Estimated by a model fitted to DFT

[ML-predicted HSE06] wurtzite ZnO, Li atom at an interstitial site beside an O vacancy: binding energy of the pair in charge state +3 = -0.88 eV
[estimated HSE06] Hf0.5Zr0.5O2 in hafnia's polar orthorhombic form, with Hf and Zr in alternate (001) planes, W on Hf's site next to interstitial Mn: charge-conserving binding energy for W_Hf(-4) + Mn_i(-1) → W_Hf–Mn_i(-5) = 0.72 eV
[surrogate HSE06] zinc-blende GaAs (space group F-43m), 1NN complex of interstitial Li with the H_i defect (remark: shallow levels aren't counted): ε(+2/0) referenced to the valence band edge = 0.39 eV
[ML-HSE06] alpha-quartz GeO2 (space group P3121), Sc on Ge's site next to interstitial H (remark: shallow levels aren't counted): +1/0 thermodynamic level (from VBM) = 1 eV